Surrogate-model predictions

Compound  Symmetry  System  Functional  Remark  Result
beta-Si3N4  P63/m  nearest-neighbour pair of a single Fe atom replacing Si and the V_Si defect  surrogate HSE06  shallow levels aren't counted  ε(-5/-6) − E_V 5.19 eV
monoclinic HfO2  P21/c  nearest-neighbor pair of an oxygen interstitial and an arsenic atom occupying an oxygen site  ML-HSE06  shallow levels aren't counted  ε(+1/-1) above the valence band maximum 3.23 eV
corundum (Al2O3)  -  Ta at a site normally held by Al in the first coordination shell of the Sb_Al substitutional defect  ML-estimated HSE06  shallow levels aren't counted  -3/-4 level, VBM-referenced 7.92 eV
alpha-quartz SiO2  -  P atom occupying a Si site next to Si replacing an O atom  ML-predicted HSE06  shallow levels aren't counted  +3/+1 charge-state transition energy above the VBM 1.53 eV
4H-SiC  -  aluminum on the carbon site paired with nitrogen replacing a silicon atom  ML-estimated HSE06  shallow levels aren't counted  transition level for +2/+1 relative to the VBM 0.37 eV
bulk hexagonal BN  -  first-neighbour pair formed by O substituting for N and a single As atom replacing B  ML-predicted HSE06  shallow levels aren't counted  transition level above valence band (+3/+2) 0.3 eV
diamond  -  complex of the Cl interstitial and one C atom in an interstitial position at nearest-neighbour separation  ML-predicted HSE06  shallow levels aren't counted  +1/0 level relative to the VBM 2.19 eV
beta-Ga2O3  -  nearest-neighbor pair of Mo at a Ga site and substitutional Fe on the Ga sublattice  estimated HSE06  shallow levels aren't counted  E(+2/+1) − E_VBM 2.14 eV
sinoite (Si2N2O)  -  substitutional N on the Si site with the Cl_i defect as its nearest neighbour  ML-HSE06  shallow levels aren't counted  energy of the +2/+1 transition above the valence band top 0.7 eV
wurtzite AlN  P63mc  one Sc atom in place of a host Al atom adjacent to Fe occupying one Al site  estimated HSE06  shallow levels aren't counted  ε(0/-1) − E_V 3.29 eV
α-quartz GeO2  -  one Ni atom in an interstitial position in the first coordination shell of the Li_i defect  ML-estimated HSE06  shallow levels aren't counted  location of ε(+2/+1) above the valence band edge 1.94 eV
zinc-blende ZnS  F-43m  nearest-neighbor pair of a H_i interstitial and C at a Zn site  ML-estimated HSE06  shallow levels aren't counted  transition level for +3/+1 relative to the VBM 0.62 eV